Estimates only: a machine-learned model predicted what each named method would give, and no value below is a calculation or measurement. Some random noise has been added.

Note on S on O's site next to interstitial Zr in rutile SnO2 (P42/mnm): binding energy (positive if they attract) (between neutral defects) with surrogate HSE06 is 0.2 eV.
Entry for one Zn atom in place of a host Ge atom at the WSi2/Ge(110) interface (remark: an idealized interface): surrogate r2SCAN segregation energy (energy change on moving the dopant from inside the semiconductor to its most stable interface site) = about -0.7 eV.
Within surrogate HSE06, the Eb (> 0 is attractive) for neutral defects for Au on Ge's site next to Cr on Ge's site in zinc-blende SiGe (F-43m, an ordered alloy) comes to 0.56 eV.
The surrogate HSE06 value of the complex binding energy (isolated defects minus complex) for neutral pair from neutral constituents for O on Sb's site next to Ru on Ga's site in zinc-blende GaSb (F-43m) is 0.44 eV.
Here the pair binding energy (isolated defects minus complex) for neutral pair from neutral constituents for a nearest-neighbor Cl(i)–C(O) pair in zircon-type O4SiZr is given by surrogate HSE06 as 3.1 eV.
Note that the surrogate HSE06 binding energy of the complex for neutral pair from neutral constituents (energy released on pairing) for a manganese–tungsten defect pair (Mn_B–W_i) in h-boron nitride is about 1.5 eV.
The surrogate HSE06 value of the trapping energy (energy released when the neutral cluster binds one more neutral interstitial) for a single Ni interstitial added to a dopant-vacancy complex of composition C2V in germanium (Ge) is about 3.2 eV.
The value we adopt for the surrogate HSE06 complex binding energy (energy released on pairing) for neutral defects of the (V(Sn) + Cl(O)) complex in cassiterite (stannic oxide) is 5.3 eV.
The entry for the Cr–Sb complex (Cr_Ge–Sb_Si) in zinc-blende SiGe (an ordered alloy) records the surrogate HSE06 binding energy (positive if they attract) (between neutral defects) as about 2.01 eV.
We consider ZrO2(-111) (baddeleyite structure) coated with Ru(0001), with O at 6.8 atoms per nm² at the boundary (remark: this method failed a lab check: a work of adhesion's change between two substrates), for which the surrogate r²SCAN+rVV10 interfacial work of separation (both surfaces relaxed, impurity retained by the one that binds it more strongly) is 1.3 J m-2.
Next is a Mo–N defect pair (Mo_Ge–N_Ge) in α-germanium, where surrogate HSE06 puts the binding energy (positive if they attract) (between neutral defects) at 2.3 eV.
Based on surrogate r2SCAN, the interfacial segregation energy (energy at the preferred interface site, taking the semiconductor interior as zero) for a substitutional Sn atom at the junction of ZrVSi and Si(110) (remark: an idealized interface) is estimated at about -0.2 eV.
For the defect in diamond cubic silicon made by adding an interstitial W atom to a vacancy with three Sn on neighbouring lattice sites (remark: all defects neutral), the interstitial-to-cluster binding energy expected from surrogate HSE06 is about 2.5 eV.
